Estimated by a model fitted to DFT

| formula | method | remark | result |
|---|---|---|---|
| cubic LaZn(111)/tetragonal CuAlS2(103) | ML-predicted r2SCAN+rVV10 | this method failed a lab check: work of separation | interface separation energy 1.92 J/m^2 |
| bcc Cs(111)/β-PbF2(111) | ML-predicted r2SCAN+rVV10 | this method failed a lab check: work of separation | interface separation energy 0.45 J/m^2 |
| CsCl-type SmRh(110)/tetragonal Zr3GeO8(001) | ML-predicted r2SCAN+rVV10 | this method failed a lab check: work of separation | interface separation energy 2.28 J/m^2 |
| orthorhombic CaZrO3(001)/orthorhombic SrZrO3(001) | ML-predicted r2SCAN+rVV10 | - | interface separation energy 3.13 J/m^2 |
| cubic Cs2PbCl6(100)/rhombohedral Ga2O3(01-12) | ML-predicted r2SCAN+rVV10 | - | interface separation energy 0.3 J/m^2 |
| Ta(110) on top of B-terminated ReB2(0001) | ML-predicted r2SCAN+rVV10 | this method has passed no lab check, and failed one on pairs that react | work of interfacial separation per unit area 5.33 J/m^2 |
| cubic Laves phase PrPt2(110)/cubic ZrB12(110) | ML-predicted r2SCAN+rVV10 | - | interface separation energy 3.94 J/m^2 |
| Fd-3m NdPt2(111) on F-43m CdTe(111)B | ML-predicted r2SCAN+rVV10 | this method failed a lab check: work of separation | interface separation energy 2 J/m^2 |
| monoclinic CuAl(001)/L12 NbIr3(100) | ML-predicted r2SCAN+rVV10 | - | interface separation energy 5.82 J/m^2 |
| CoAl(110) on top of HfN(110) | ML-predicted r2SCAN+rVV10 | this method has passed no lab check, and failed one on pairs that react | work of interfacial separation per unit area 3.45 J/m^2 |
| bcc Nb(110)/cubic ZnSe(111)A | ML-predicted r2SCAN+rVV10 | this method failed a lab check: work of separation | interface separation energy 1.91 J/m^2 |
| bcc Cr(100)/hexagonal Ti5Si3(10-10) | ML-predicted r2SCAN+rVV10 | - | interface separation energy 3.54 J/m^2 |
| I4/mmm SnF4(001) on R3m InSe(0001) | ML-predicted r2SCAN+rVV10 | - | interface separation energy 0.15 J/m^2 |
| Ir(111) on top of rutile-type GeO2(100) | ML-predicted r2SCAN+rVV10 | this method failed a lab check: a work of adhesion's change between two substrates | work of interfacial separation per unit area 1.01 J/m^2 |
| hexagonal Sc5Ge3(10-11)/bcc Nb(110) | ML-predicted r2SCAN+rVV10 | - | interface separation energy 2.86 J/m^2 |
| rhombohedral RbHoO2(10-11)/cubic Rb2O(111) | ML-predicted r2SCAN+rVV10 | - | interface separation energy 0.47 J/m^2 |
| rock-salt HoS(100)/tetragonal Zr5Te4(110) | ML-predicted r2SCAN+rVV10 | - | interface separation energy 1.05 J/m^2 |
| cubic ZrMo2(111)/L21 Co2FeAl(111) | ML-predicted r2SCAN+rVV10 | - | interface separation energy 4.99 J/m^2 |
| fcc Rh(110)/orthorhombic Y4C5(010) | ML-predicted r2SCAN+rVV10 | - | interface separation energy 4.71 J/m^2 |
| Pd(001) on top of ZnF2(110) | ML-predicted r2SCAN+rVV10 | this method failed a lab check: a work of adhesion's change between two substrates | work of interfacial separation per unit area 0.75 J/m^2 |
| orthorhombic V3B4(001)/antiperovskite Ti3InN(100) | ML-predicted r2SCAN+rVV10 | - | interface separation energy 6.62 J/m^2 |
| CsCl-type ThTe(110)/trigonal Pr2O2Se(01-11) | ML-predicted r2SCAN+rVV10 | this method failed a lab check: work of separation | interface separation energy 1.2 J/m^2 |
| cubic RuAl(110)/cubic V3Sb(110) | ML-predicted r2SCAN+rVV10 | - | interface separation energy 4.79 J/m^2 |
| Ti(0001) on top of Bi2O3(010) | ML-predicted r2SCAN+rVV10 | this method failed a lab check: a work of adhesion's change between two substrates | work of interfacial separation per unit area 3.57 J/m^2 |